{"formula": "Pu6MnAl", "sg": "Pm-3", "xc": "ML-DFT-r2SCAN", "total magnetic moment per atom [μB/atom]": 0.082}